- CaMnOS in Cmc2₁, orthorhombic: ML-DFT (r2SCAN) electron effective mass m* 1.09 mₑ